ML estimates

amorphous Hf0.9Al0.1O1.19N0.51 in contact with SiGe
functional: ML-r2SCAN with hybrid band edges
remark: a learned potential made the glass; this method failed a lab check
conduction-band offset ΔE_c (Hf0.9Al0.1O1.19N0.51 relative to SiGe): 1.46 eV

amorphous Cd2Y2O5 in contact with GaN
functional: ML-r2SCAN with hybrid band edges
remark: a learned potential made the glass; this method failed a lab check
conduction-band offset ΔE_c (Cd2Y2O5 relative to GaN): -0.68 eV

amorphous Sr0.6Be0.4O1 on Si
functional: ML-r2SCAN with hybrid band edges
remark: a learned potential made the glass; this method failed a lab check
conduction-band offset ΔE_c (Sr0.6Be0.4O1 relative to Si): 1.43 eV

amorphous Zr0.7La0.3O1.85 on monolayer MoSe2
functional: ML-r2SCAN with hybrid band edges
remark: a learned potential made the glass; this method failed a lab check
conduction-band offset ΔE_c (Zr0.7La0.3O1.85 relative to MoSe2): 2.35 eV

amorphous Ga0.9Ta0.1O1.5 in contact with GaN
functional: ML-r2SCAN with hybrid band edges
remark: a learned potential made the glass; this method failed a lab check
conduction-band offset ΔE_c (Ga0.9Ta0.1O1.5 relative to GaN): 0.60 eV

amorphous Sc0.9Mg0.1O1.45 in contact with SiGe3
functional: ML-r2SCAN with hybrid band edges
remark: a learned potential made the glass; this method failed a lab check
conduction-band offset ΔE_c (Sc0.9Mg0.1O1.45 relative to SiGe3): 2.38 eV

amorphous Si0.7Sr0.3O1.7 in contact with InAlAs2
functional: ML-r2SCAN with hybrid band edges
remark: a learned potential made the glass; this method failed a lab check
conduction-band offset ΔE_c (Si0.7Sr0.3O1.7 relative to InAlAs2): 2.56 eV

amorphous Y0.8Sc0.2O1.5 in contact with 1L MoS2
functional: ML-r2SCAN with hybrid band edges
remark: a learned potential made the glass; this method failed a lab check
conduction-band offset ΔE_c (Y0.8Sc0.2O1.5 relative to MoS2): 3.45 eV

amorphous La2Ti2O7 in contact with GaN
functional: ML-r2SCAN with hybrid band edges
remark: a learned potential made the glass; this method failed a lab check
conduction-band offset ΔE_c (La2Ti2O7 relative to GaN): 1.40 eV

amorphous Pr0.6Al0.4O1.5 in contact with SiGe3
functional: ML-r2SCAN with hybrid band edges
remark: a learned potential made the glass; this method failed a lab check; 4f levels left out
conduction-band offset ΔE_c (Pr0.6Al0.4O1.5 relative to SiGe3): 2.58 eV

amorphous Tm0.9Si0.1O1.13P0.28 in contact with GaN
functional: ML-r2SCAN with hybrid band edges
remark: a learned potential made the glass; this method failed a lab check; 4f levels left out
conduction-band offset ΔE_c (Tm0.9Si0.1O1.13P0.28 relative to GaN): 1.48 eV

amorphous Pr2O3 in contact with 4H-SiC
functional: ML-r2SCAN with hybrid band edges
remark: a learned potential made the glass; this method failed a lab check; 4f levels left out
conduction-band offset ΔE_c (Pr2O3 relative to 4H-SiC): -0.29 eV

amorphous Hf0.8Si0.2O1.45N0.36 in contact with 1L MoSe2
functional: ML-r2SCAN with hybrid band edges
remark: a learned potential made the glass; this method failed a lab check
conduction-band offset ΔE_c (Hf0.8Si0.2O1.45N0.36 relative to MoSe2): 1.71 eV

amorphous Al0.7B0.3O0.91N0.39 on monolayer WSe2
functional: ML-r2SCAN with hybrid band edges
remark: a learned potential made the glass; this method failed a lab check
conduction-band offset ΔE_c (Al0.7B0.3O0.91N0.39 relative to WSe2): 1.57 eV

amorphous Si0.6Sc0.4O1.8 on GaN
functional: ML-r2SCAN with hybrid band edges
remark: a learned potential made the glass; this method failed a lab check
conduction-band offset ΔE_c (Si0.6Sc0.4O1.8 relative to GaN): 3.26 eV

amorphous HfN0.19O1.71 in contact with 1L MoS2
functional: ML-r2SCAN with hybrid band edges
remark: a learned potential made the glass; this method failed a lab check
conduction-band offset ΔE_c (Hf1O1.71N0.19 relative to MoS2): 2.22 eV

amorphous Ge0.8Hf0.2O1.71N0.19 in contact with 4H-SiC
functional: ML-r2SCAN with hybrid band edges
remark: a learned potential made the glass; this method failed a lab check
conduction-band offset ΔE_c (Ge0.8Hf0.2O1.71N0.19 relative to 4H-SiC): 0.10 eV

amorphous Al0.7B0.3O0.91N0.39 in contact with Si
functional: ML-r2SCAN with hybrid band edges
remark: a learned potential made the glass; this method failed a lab check
conduction-band offset ΔE_c (Al0.7B0.3O0.91N0.39 relative to Si): 1.76 eV

amorphous Ga0.6Zr0.4O1.24P0.31 in contact with GaN
functional: ML-r2SCAN with hybrid band edges
remark: a learned potential made the glass; this method failed a lab check
conduction-band offset ΔE_c (Ga0.6Zr0.4O1.24P0.31 relative to GaN): 1.33 eV

amorphous Si0.6Ca0.4O1.6 in contact with InGaAs2
functional: ML-r2SCAN with hybrid band edges
remark: a learned potential made the glass; this method failed a lab check
conduction-band offset ΔE_c (Si0.6Ca0.4O1.6 relative to InGaAs2): 3.80 eV

amorphous La0.8Sm0.2O1.5 on SiGe3
functional: ML-r2SCAN with hybrid band edges
remark: a learned potential made the glass; this method failed a lab check; 4f levels left out
conduction-band offset ΔE_c (La0.8Sm0.2O1.5 relative to SiGe3): 2.39 eV

amorphous In2O3 in contact with GaN
functional: ML-r2SCAN with hybrid band edges
remark: a learned potential made the glass; this method failed a lab check
conduction-band offset ΔE_c (In2O3 relative to GaN): -1.71 eV

amorphous Ca2Lu2O5 in contact with GaN
functional: ML-r2SCAN with hybrid band edges
remark: a learned potential made the glass; this method failed a lab check
conduction-band offset ΔE_c (Ca2Lu2O5 relative to GaN): 1.25 eV

amorphous Ti0.8Zn0.2O1.8 in contact with Si
functional: ML-r2SCAN with hybrid band edges
remark: a learned potential made the glass; this method failed a lab check
conduction-band offset ΔE_c (Ti0.8Zn0.2O1.8 relative to Si): 0.23 eV

amorphous P0.9Ca0.1O2.35 in contact with GaN
functional: ML-r2SCAN with hybrid band edges
remark: a learned potential made the glass; this method failed a lab check
conduction-band offset ΔE_c (P0.9Ca0.1O2.35 relative to GaN): 4.78 eV

amorphous Mg2Ta2O7 in contact with Si3Ge
functional: ML-r2SCAN with hybrid band edges
remark: a learned potential made the glass; this method failed a lab check
conduction-band offset ΔE_c (Mg2Ta2O7 relative to Si3Ge): 1.48 eV

amorphous Zr0.8Dy0.2O1.9 in contact with 1L MoSe2
functional: ML-r2SCAN with hybrid band edges
remark: a learned potential made the glass; this method failed a lab check; 4f levels left out
conduction-band offset ΔE_c (Zr0.8Dy0.2O1.9 relative to MoSe2): 1.84 eV

amorphous Sc0.7Hf0.3O1.2N0.3 in contact with InSb
functional: ML-r2SCAN with hybrid band edges
remark: a learned potential made the glass; this method failed a lab check
conduction-band offset ΔE_c (Sc0.7Hf0.3O1.2N0.3 relative to InSb): 2.84 eV

amorphous Dy0.9Ga0.1O1.5 in contact with GaN
functional: ML-r2SCAN with hybrid band edges
remark: a learned potential made the glass; this method failed a lab check; 4f levels left out
conduction-band offset ΔE_c (Dy0.9Ga0.1O1.5 relative to GaN): 1.21 eV

amorphous Er0.6Ho0.4O1.5 in contact with GaN
functional: ML-r2SCAN with hybrid band edges
remark: a learned potential made the glass; this method failed a lab check; 4f levels left out
conduction-band offset ΔE_c (Er0.6Ho0.4O1.5 relative to GaN): 1.29 eV

amorphous BeN0.18O0.73 in contact with 4H-SiC
functional: ML-r2SCAN with hybrid band edges
remark: a learned potential made the glass; this method failed a lab check
conduction-band offset ΔE_c (Be1O0.73N0.18 relative to 4H-SiC): 1.91 eV

amorphous Ga0.6Si0.4O1.46N0.16 in contact with Ge
functional: ML-r2SCAN with hybrid band edges
remark: a learned potential made the glass; this method failed a lab check
conduction-band offset ΔE_c (Ga0.6Si0.4O1.46N0.16 relative to Ge): 1.60 eV